Estimates from a network trained on simulations for real and hypothetical materials:

HgCdSbCl (space group Pmma); ML-r2SCAN+rVV10 and r2SCAN; polaronic electron mass 0.21 m_e
Zn2ZrO4 (space group I-42m); ML-r2SCAN meta-GGA; polaronic electron mass 0.5 m_e
Sr₃Ge₂In₆O₁₆ (space group P1̄); ML-r2SCAN meta-GGA; polaronic electron mass 0.5 m_e
Ca₂HoTaO₆ (space group P2₁/c); ML-r2SCAN meta-GGA; polaronic electron mass 1.8 m_e
KYbBr2Cl (space group Pmc21); ML-r2SCAN+rVV10 and r2SCAN; polaronic electron mass 0.7 m_e
Sr₂CaGa₂P₄ (space group C2/m); ML-r2SCAN meta-GGA; polaronic electron mass 0.37 m_e
CuVO₂ (space group P6₃/mmc); ML-r2SCAN meta-GGA; polaronic electron mass 1.3 m_e
ScSbTe₃ (space group Pnma); ML-r2SCAN meta-GGA; polaronic electron mass 0.7 m_e